Machine-learning estimates, not calculations

Compound; Method; Remark; Result
BaF2(110) on top of K2O(110); ML-estimated r²SCAN+rVV10; -; interface separation energy 1.09 J/m^2
Ti8Se3(001) on top of PdCoO2(01-12); ML-estimated r²SCAN+rVV10; -; interface separation energy 3.46 J/m^2
ZrC(100) on top of CaCd2P2(10-11); ML-estimated r²SCAN+rVV10; this method failed a lab check: work of separation; interface separation energy 0.96 J/m^2
rhombohedral Al2O3(0001) on top of BaCu2Se2(001); ML-estimated r²SCAN+rVV10; -; interface separation energy 1.24 J/m^2
F-43m BN(110) on Fdd2 PtF4(110); ML-estimated r²SCAN+rVV10; -; interface separation energy 0.88 J/m^2
Ta5B6(010) on top of AlB2(10-11); ML-estimated r²SCAN+rVV10; -; interface separation energy 3.42 J/m^2
P4/nmm TaMoN(001) on P63/mmc Co(0001); ML-estimated r²SCAN+rVV10; -; interface separation energy 2.25 J/m^2
PdGe(101) on top of Ir(110); ML-estimated r²SCAN+rVV10; -; interface separation energy 4.01 J/m^2
Si3Ge(110) [diamond structure (100)] on top of KMgH3(100); ML-estimated r²SCAN+rVV10; -; interface separation energy 1.28 J/m^2
TaSb2(10-1) on top of SrMg2Bi2(10-11); ML-estimated r²SCAN+rVV10; this method failed a lab check: work of separation; interface separation energy 0.61 J/m^2
CoF2(100) on top of CaF2(110); ML-estimated r²SCAN+rVV10; -; interface separation energy 0.54 J/m^2
F-43m BeS(110) on F-43m Li2AgSb(110); ML-estimated r²SCAN+rVV10; -; interface separation energy 0.55 J/m^2
SrN6(113) on top of SiO2(101) (I-42d); ML-estimated r²SCAN+rVV10; -; interface separation energy 1.07 J/m^2
TiN(100) on top of BaH2(001); ML-estimated r²SCAN+rVV10; this method failed a lab check: work of separation; interface separation energy 0.76 J/m^2
SiGe(110) on top of ScAlN2(110) [wurtzite (10-10)]; ML-estimated r²SCAN+rVV10; -; interface separation energy 1.73 J/m^2
TaSi2(0001) on top of TiSi2(010) (Fddd); ML-estimated r²SCAN+rVV10; -; interface separation energy 4.22 J/m^2
P3121 BeF2(10-11) on F-43m ZnSe(110); ML-estimated r²SCAN+rVV10; -; interface separation energy 0.29 J/m^2
P63/mmc Be(0001) on Fm-3m NdSe(100); ML-estimated r²SCAN+rVV10; -; interface separation energy 1.71 J/m^2
Cs2HgO2(101) on top of SnSe(100) (Pnma); ML-estimated r²SCAN+rVV10; -; interface separation energy 0.23 J/m^2
ZnTe(110) on top of SrN6(011); ML-estimated r²SCAN+rVV10; -; interface separation energy 0.49 J/m^2
BaAg5(0001) on top of CaSnF6(11-20); ML-estimated r²SCAN+rVV10; this method failed a lab check: work of separation; interface separation energy 0.83 J/m^2
cubic C(100) on top of ZnTiO3(10-14); ML-estimated r²SCAN+rVV10; -; interface separation energy 2.19 J/m^2
Pd7Se2(10-1) on top of SmSF(001); ML-estimated r²SCAN+rVV10; this method failed a lab check: work of separation; interface separation energy 1.25 J/m^2
Pt(111) on LiYF4(101) (scheelite structure); ML-estimated r²SCAN+rVV10; this method failed a lab check: a work of adhesion's change between two substrates; work of interfacial separation per unit area 0.53 J/m^2
TaS2(0001) on top of InAs(110); ML-estimated r²SCAN+rVV10; this method failed a lab check: work of separation; interface separation energy 0.36 J/m^2
SiTe2(0001) on top of RbHoO2(10-11); ML-estimated r²SCAN+rVV10; this method failed a lab check: work of separation; interface separation energy 0.39 J/m^2
Nb3Se4(10-10) on top of body-centered cubic W(110); ML-estimated r²SCAN+rVV10; -; interface separation energy 2.15 J/m^2
Sb2Te(0001) on top of PdHg(101); ML-estimated r²SCAN+rVV10; -; interface separation energy 1 J/m^2
tetragonal MoO2(101) on top of Ta2Si(112); ML-estimated r²SCAN+rVV10; -; interface separation energy 3.94 J/m^2
InSb(110) on top of Na2PtO2(010); ML-estimated r²SCAN+rVV10; -; interface separation energy 0.57 J/m^2
Pm-3m PrCd(100) on P63/mmc Mg(10-11); ML-estimated r²SCAN+rVV10; -; interface separation energy 1.49 J/m^2
Ni3C(01-12) on top of HoAuSn(110); ML-estimated r²SCAN+rVV10; this method failed a lab check: work of separation; interface separation energy 3.2 J/m^2